These calculated values have been blurred a little, so none is exact

[approximate HSE06] monoclinic HfO2, C occupying one O site directly beside an extra Cu atom between lattice sites (remark: C_O–Cu_i(+7) may not be converged; C_O–Cu_i(+5) may not be converged; a level of C_O–Cu_i may be missing): +7/+5 level relative to the VBM = 2.23 eV